Rough figures, taken from calculations and perturbed at random

approximate HSE06 gives N occupying one O site adjacent to an interstitial H atom in HfO2 (Pca21) a ε(0/-2) − E_V of 4.59 eV.